* C6H12HfNO2 [P1]: ML-r²SCAN+rVV10 formation energy -0.5 eV per atom
* orthorhombic Fe2 Mo1 O6 [Pbcn, #60]: ML-r²SCAN+U bulk modulus 187 GPa